Machine-learning estimates, not calculations

surrogate r2SCAN+rVV10 predicts that Fm-3m HfN(100) on P63/mmc Tc(10-10) has a W<sub>sep</sub> of 3.56 J m-2.
surrogate r2SCAN+rVV10 predicts that Pm-3m MgPd(110)/Fm-3m rubidium sulfide (110) (remark: this method failed a lab check: work of separation) has a W<sub>sep</sub> of 0.7 J m-2.
surrogate r2SCAN+rVV10 gives Pm-3m TaIr<sub>3</sub>(110)/Cmcm scandium monogermanide (001) a W<sub>sep</sub> of 4.47 J m-2.
surrogate r2SCAN+rVV10 gives Fm-3m actinium(100)/Pm-3m rubidium auride oxide (110) (remark: this method failed a lab check: work of separation) a W<sub>sep</sub> of 1.56 J m-2.
surrogate r2SCAN+rVV10 predicts that Fm-3m rhodium(111)/R-3m RbHoSe<sub>2</sub>(10-14) (remark: this method failed a lab check: work of separation) has a W<sub>sep</sub> of 1.55 J m-2.
surrogate r2SCAN+rVV10 predicts that P6<sub>3</sub>/mmc Ta<sub>4</sub>AlC<sub>3</sub>(0001)/P6<sub>3</sub>/mmc niobium diselenide (0001) has a W<sub>sep</sub> of 2.36 J m-2.
surrogate r2SCAN+rVV10 gives Pm-3m TiRu(110) on Pnma Ca2Ge(100) (remark: this method failed a lab check: work of separation) a W<sub>sep</sub> of 1.76 J m-2.
surrogate r2SCAN+rVV10 gives Fd-3m YIr2(110) on P63mc AlN(11-20) (remark: this method failed a lab check: work of separation) a W<sub>sep</sub> of 2.32 J m-2.
surrogate r2SCAN+rVV10 gives P4/mmm MnPd(101) on C2/m Zn2V2O7(021) (remark: this method failed a lab check: work of separation) a W<sub>sep</sub> of 1.82 J m-2.
surrogate r2SCAN+rVV10 predicts that the lanthanum scandate (010)–scandium(0001) interface (remark: this method failed a lab check: a work of adhesion's change between two substrates) has a W<sub>sep</sub> of 2.14 J m-2.
surrogate r2SCAN+rVV10 predicts that P213 CoSi(100) on P63/mmc VP(10-10) has a W<sub>sep</sub> of 2.82 J m-2.
surrogate r2SCAN+rVV10 gives P2/c scandium tantalate (010)/R-3c lanthanum aluminate (0001) a W<sub>sep</sub> of 1.72 J m-2.
surrogate r2SCAN+rVV10 predicts that Pm-3m ruthenium aluminide (100)/Pm-3n trivanadium silicide (100) has a W<sub>sep</sub> of 6.12 J m-2.
surrogate r2SCAN+rVV10 predicts that Pm-3n V<sub>3</sub>Sb(100)/R-3m barium hexafluorosilicate (10-10) (remark: this method failed a lab check: work of separation) has a W<sub>sep</sub> of 0.59 J m-2.
surrogate r2SCAN+rVV10 gives P4<sub>2</sub>/mnm ruthenium dioxide (100)/Fm-3m zirconia(110) (remark: this method failed a lab check: work of separation) a W<sub>sep</sub> of 1.49 J m-2.
surrogate r2SCAN+rVV10 gives Im-3m iron(110)/Fm-3m scandium monoselenide (100) a W<sub>sep</sub> of 1.98 J m-2.
surrogate r2SCAN+rVV10 gives R-3m LaCuO<sub>2</sub>(01-12)/Pmn2<sub>1</sub> Cu<sub>2</sub>HgSiS<sub>4</sub>(010) a W<sub>sep</sub> of 0.71 J m-2.
surrogate r2SCAN+rVV10 predicts that Fm-3m Pt(110) on P6222 NbSi2(0001) has a W<sub>sep</sub> of 4.83 J m-2.
surrogate r2SCAN+rVV10 predicts that Fm-3m platinum(110)/Pm-3m VTc(100) has a W<sub>sep</sub> of 5.94 J m-2.
surrogate r2SCAN+rVV10 gives P4/mmm titanium aluminide (101)/Immm Na<sub>2</sub>PtO<sub>2</sub>(011) (remark: this method failed a lab check: work of separation) a W<sub>sep</sub> of 0.83 J m-2.
surrogate r2SCAN+rVV10 predicts that Pm-3n V<sub>3</sub>Sn(111)/P6<sub>3</sub>/mmc cadmium(10-11) has a W<sub>sep</sub> of 2.51 J m-2.
surrogate r2SCAN+rVV10 predicts that P6<sub>3</sub>/mmc lithium peroxide (10-10)/P4<sub>2</sub>/ncm gold(I) iodide (001) has a W<sub>sep</sub> of 0.28 J m-2.
surrogate r2SCAN+rVV10 predicts that P6<sub>2</sub>22 niobium digermanide (0001)/P-3m1 magnesium bromide (0001) (remark: this method failed a lab check: work of separation) has a W<sub>sep</sub> of 0.39 J m-2.
surrogate r2SCAN+rVV10 predicts that P4/nmm zirconium silicon sulfide (001)/P4/mmm TaRu(101) has a W<sub>sep</sub> of 1.98 J m-2.